Estimates, from a fitted model

Columns: ML-estimated band gap [eV]; ML-estimated volume modulus [GPa]
SmBSO2 is 3.8, 69
Tl₂PdS₈ is 1.7, 22.3
CeErSe₃ is 1.1, 72
monoclinic BaLaAlO₄ [P2₁/m] is 6.0, 107
BaNi₂Se₃ is 0.47, 44.6
cubic Rb₂SnGeBr₆ [Pm3̄m] is 1.9, 17.7
ZrS₁.₃₃Se₀.₆₇ is 1.5, 37.7
orthorhombic Sr₂.₄Mg₀.₆Ga₂N₄ [Pnna] is 2.6, 105